Approximate values from a learned model for known or invented materials

When IrP3(100) (Im-3) with a Nb2Se(001) (C2/m) overlayer is calculated with ML-r2SCAN+rVV10 with HSE06 band edges (remark: this method failed a lab check), the n-SBH is 1.1 eV. When the crystalline NbN–a-HfSiO4 interface, with 7 O/nm² at the interface is calculated with ML-r2SCAN (remark: a learned potential made the glass), the work of separation with slabs frozen at the interface geometry is 2.5 J m⁻². We ran ML-r2SCAN on aluminum dissolved at low concentration in Ag (#194) and found that its solution energy relative to the elemental solute is -0.2 eV. When the K_O defect in Bi2La4O9 (#1) is calculated with ML-DD-RSH-CAM (remark: further charges may be stable), the (+/0) level relative to the valence band maximum is 3.5 eV. When CsSb2Br6(10-10) surface (#162) is calculated with ML-r2SCAN, the VBM depth below vacuum is 5.4 eV. When TaNb5Ga2 (Amm2) is calculated with ML-r2SCAN, the estimated electronic band gap is 0.0 eV. When Ag24As7SbS32 (#8) is calculated with ML-r2SCANh, the estimated electronic band gap is 1.4 eV. We ran ML-r2SCAN+rVV10 on Np2MnNa2S6 (#31) and found that its isotopically pure average lattice thermal conductivity at 300 K (r2SCAN, BTE) is 1.6 W/m-K. We ran ML-HSE06 on the Sb_Sn defect in orthorhombic SnCaO3 (remark: further charges may be stable) and found that its (0/-) level relative to the valence band maximum is 4.2 eV. We ran an ML model of a dielectric-dependent hybrid + spin-orbit coupling on Ca0.5Pb0.5SnO3/Ca0.5Pb0.5ZrO3 on SrTiO3(001) (remark: this method failed a lab check) and found that its conduction band offset (Ca0.5Pb0.5ZrO3 relative to Ca0.5Pb0.5SnO3) is 1.1 eV. When the interface between TiNi2Ga and Si(111) is calculated with ML-r2SCAN with HSE06 band edges (remark: this method failed a lab check), the n-SBH is 0.4 eV. We ran ML-HSE06 on Cs6Rb3Mn9AsSe15 (P213) and found that its clamped-ion dielectric permittivity ε(∞) is 4.6. When the neutral V_Te defect in Ga2SiTe (#122) (Te-rich) is calculated with ML-r2SCAN, the formation energy is 3.4 eV. When CdCa2As2 (#36) is calculated with ML-r2SCAN+rVV10, the conduction-band effective mass is 0.22 m_e. When amorphous (Ta2O5)0.43(BaO)0.438(Nb2O5)0.133 is calculated with ML-r2SCAN with HSE06's shift (remark: a learned potential made the glass; this method failed a lab check), the estimated Tauc band gap is 4.7 eV. When CuMo4C2(130) surface (#63) is calculated with ML-RPBE, the ΔE_H (RPBE) is -0.8 eV.